crystal; symmetry; functional; result
SrLu4O10; P1, triclinic; ML-r2SCAN, quasi-harmonic to first order; average linear CTE at 300 K (r2SCAN) 8 10⁻⁶/K
BaCu6As2; P4/mmm, tetragonal; ML-DFT-r2SCAN; direction-averaged coefficient of linear thermal expansion (CLTE) at 300 K 19 10⁻⁶/K
Y8Cu21Ni3B16; R3, rhombohedral; ML-r2SCAN, quasi-harmonic to first order; average linear CTE at 300 K (r2SCAN) 11 10⁻⁶/K
iron antimonate; Cmmm, orthorhombic; ML-r2SCAN, quasi-harmonic to first order; average linear CTE at 300 K (r2SCAN) 5 10⁻⁶/K
Cd2Se3S; P21; ML-r2SCAN+rVV10, quasi-harmonic to first order; average linear CTE at 300 K (r2SCAN) 12 10⁻⁶/K
scandium borate; C2/c, monoclinic; ML-r2SCAN+rVV10, quasi-harmonic to first order; average linear CTE at 300 K (r2SCAN) 6 10⁻⁶/K
AcB3Sb4O12; C2/c, monoclinic; ML-DFT-r2SCAN; direction-averaged coefficient of linear thermal expansion (CLTE) at 300 K 7 10⁻⁶/K
Sr4Cd3CoPt2; C2/m, monoclinic; ML-DFT-r2SCAN; direction-averaged coefficient of linear thermal expansion (CLTE) at 300 K 16 10⁻⁶/K
Re2B; P-3m1, trigonal; ML-r2SCAN, quasi-harmonic to first order; average linear CTE at 300 K (r2SCAN) 5 10⁻⁶/K
Ba3V8S; Cm, monoclinic; ML-DFT-r2SCAN; direction-averaged coefficient of linear thermal expansion (CLTE) at 300 K 13 10⁻⁶/K
Gd2CPd; P63/mmc, hexagonal; ML-r2SCAN, quasi-harmonic to first order; average linear CTE at 300 K (r2SCAN) 11 10⁻⁶/K
SrLa2O4; Pnma, orthorhombic; ML-r2SCAN, quasi-harmonic to first order; average linear CTE at 300 K (r2SCAN) 13 10⁻⁶/K
TaNbCSe2; P3m1, trigonal; ML-DFT-r2SCAN; direction-averaged coefficient of linear thermal expansion (CLTE) at 300 K 9 10⁻⁶/K
Ho3Sc4Al3O15; Pnnm, orthorhombic; ML-DFT-r2SCAN; direction-averaged coefficient of linear thermal expansion (CLTE) at 300 K 7 10⁻⁶/K
Th3P4-type Nd3Se4; -; ML-r2SCAN, quasi-harmonic to first order; average linear CTE at 300 K (r2SCAN) 20 10⁻⁶/K
Cs2K5O2Br3; I4/mmm, tetragonal; ML-r2SCAN, quasi-harmonic to first order; average linear CTE at 300 K (r2SCAN) 30 10⁻⁶/K